These calculated values have been blurred a little, so none is exact.

At the approximate DFT (r2SCAN) level, the energy on the substitutional site in the interior of Ge relative to the main interface site for substitutional N on Ge or Si sites at the Ge/Si0.25Ge0.75(001) interface (1.59×10¹⁴ per cm²) (remark: another sort of site lies lower; the alloy is an ordered stand-in) is about 0.17 eV.
For a system consisting of Zn replacing Al or Ga at the interface of AlAs grown on GaAs(001) (1.56×10¹⁴ per cm²), the approximate hybrid DFT (HSE06) energy of the Ga-site substitutional defect in the fourth atomic layer on the GaAs side, relative to the primary interface site is about 0.0 eV.
Approximate DFT (r2SCAN) | interfacial As-site Te in the In0.25Ga0.75As/GaAs(001) heterostructure (1.56×10¹⁴ per cm²) | energy difference ΔE (As site in the bulk-like region of GaAs minus main interfacial site) | about 0.05 eV
In approximate DFT (r2SCAN), the E(Si site, 3rd atomic layer of Si) − E(main interface site) associated with aluminum occupying Ge or Si lattice sites at the interface of Si0.5Ge0.5 on (110)-oriented silicon (1.19×10¹⁴ per cm²) (remark: the alloy is an ordered stand-in) is about 0.28 eV.
Turning to Si replacing Al or In at the interface of In0.5Al0.5As grown on InP(001) (1.43×10¹⁴ per cm²), the approximate hybrid DFT (HSE06) energy difference ΔE (In site in the bulk-like region of In0.5Al0.5As minus main interfacial site) amounts to 0.16 eV.
As for S in place of Ge or Si at the interface of Si0.5Ge0.5 on Si(001) (1.69×10¹⁴ per cm²) (remark: the alloy is an ordered stand-in), the energy on the substitutional site in the interior of Si relative to the main interface site with approximate hybrid DFT (HSE06) comes out at 0.05 eV.
For indium occupying Ge or Si lattice sites at the interface of Si0.75Ge0.25 on (001)-oriented silicon (1.69×10¹⁴ per cm²) (remark: the alloy is an ordered stand-in), the approximate DFT (r2SCAN) energy on the substitutional site in the interior of Si relative to the main interface site is 0.13 eV.
The value we adopt for the approximate hybrid DFT (HSE06) E(interstitial at interface) − E(main interface site) of H_i at the AlAs/GaAs(001) heterointerface (1.56×10¹⁴ per cm²) (remark: a nearly equal site gives another shift) is about -0.01 eV.
Modelling S in place of Ge or Si at the interface of Ge on Si(110) (1.59×10¹⁴ per cm²) with approximate hybrid DFT (HSE06), one finds that the ΔE (substituting for Ge in Ge atomic layer 2, relative to the main interface site) is 0.1 eV.
Using approximate hybrid DFT (HSE06), we find that the substitutional impurity energy on the silicon site in the second atomic plane of Si0.5Ge0.5, referenced to the principal interface site for indium occupying Ge or Si lattice sites at the interface of Si0.5Ge0.5 on (111)-oriented silicon (1.95×10¹⁴ per cm²) (remark: the alloy is an ordered stand-in) is -0.01 eV.
As for interfacial N-site Te in the AlN/GaN(0001) heterostructure (2.85×10¹⁴ per cm²), the energy of the N-site substitutional defect in the fourth atomic layer on the GaN side, relative to the primary interface site with approximate hybrid DFT (HSE06) comes out at 0.0 eV.
